# Machine-learning estimates

[ML-r²SCAN+rVV10 shifted to the HSE06 gap] tetragonal Cs₂TlSn₂Br₇ (cesium thallium tin bromide) [I4/mmm]: n(E ⊥ c) at 589 nm = 2.59